Estimates from a network trained on simulations (not first-principles results):

[ML-r2SCAN with HSE06's shift] amorphous SiO2-Ta2O5-PbO (molar ratio 58.6:27.4:14) (remark: a learned potential made the glass; this method failed a lab check): predicted E_Tauc = 4.90 eV